Rough figures, taken from calculations and perturbed at random

Q: What does approximate HSE06 give for S substituting for O in cubic indium oxide (remark: the host may rearrange around S_O(+6); S_O(+6) may not be converged; the host may rearrange around S_O(+4); S_O(+4) may not be converged)?
A: The (4+/6+) CTL above the VBM is 0.6 eV.

Task: estimate the approximate HSE06 result for Y substituting for Ca adjacent to La substituting for Ca in CaF$_2$ (calcium fluoride) (No. 225) (remark: the host may rearrange around La_Ca–Y_Ca(0)).
Answer: (0/+) CTL above the VBM 8.23 eV

Task: estimate the approximate HSE06 result for an O monovacancy adjacent to F substituting for O in A-type lanthanum oxide.
Answer: (+/2+) CTL above the VBM 3.9 eV

Q: What does approximate HSE06 give for Ti on Al's site next to Zr on Al's site in alpha-Al2O3 (R-3c)?
A: The (+/2+) CTL above the VBM is 3.53 eV.

Task: estimate the approximate HSE06 result for a substitutional N impurity adjacent to a substitutional B impurity in diamond-cubic germanium.
Answer: (4−/3−) CTL above the VBM 0.73 eV

Task: estimate the approximate HSE06 result for Sr substituting for Zr adjacent to F substituting for O in monoclinic zirconia (remark: the host may rearrange around F_O–Sr_Zr(+2); the host may rearrange around F_O–Sr_Zr(+1)).
Answer: (+/2+) CTL above the VBM 0.92 eV

Q: What does approximate HSE06 give for S on C's site next to interstitial H in C (Fd-3m)?
A: The (−/0) CTL above the VBM is 5.57 eV.

Task: estimate the approximate HSE06 result for interstitial H next to interstitial N in monoclinic HfO2 (P21/c) (remark: H_i–N_i can rearrange into a lower defect).
Answer: (2+/3+) CTL above the VBM 1.28 eV

Task: estimate the approximate HSE06 result for Zr substituting for Al adjacent to Ca substituting for Al in w-aluminum nitride.
Answer: (+/2+) CTL above the VBM 0.24 eV

Task: estimate the approximate HSE06 result for Al on Mg's site next to B on Mg's site in MgO (Fm-3m) (remark: Al_Mg–B_Mg(-1) has rearranged away from the named sites; Al_Mg–B_Mg can rearrange into a lower defect).
Answer: (−/+) CTL above the VBM 5.49 eV

Task: estimate the approximate HSE06 result for P substituting for N adjacent to In substituting for Ga in wurtzite gallium nitride (No. 186).
Answer: (0/+) CTL above the VBM 0.24 eV

Q: What does approximate HSE06 give for Fe in an interstitial position adjacent to a substitutional Zn impurity in diamond cubic silicon (No. 227)?
A: The (−/0) CTL above the VBM is 0.74 eV.